According to ML-r²SCAN+rVV10, a (001)-oriented surface of MgGaF₅ [P2₁2₁2₁, no. 19] has an E_surf of 0.85 J/m2.

At the ML-r²SCAN level, a (211)-oriented surface of CsCdGaF₆ [Imma, no. 74] shows an E_surf of 0.52 J/m2.

According to ML-r²SCAN, a (010)-oriented surface of CrTiO₄ [Cc, no. 9] has an E_surf of 0.96 J/m2.

According to ML-r²SCAN+rVV10, a (112̄0)-oriented surface of CuAl₁₀O₁₆ [R3m, no. 160] has an E_surf of 1.98 J/m2.